Learned estimates of DFT results for real and hypothetical materials (not simulated directly).

formula, symmetry, system, theory, electron work function [eV]
vanadium metal (V), "P-42_1m, no. 113", (110) facet, ML-r2SCAN, 4.24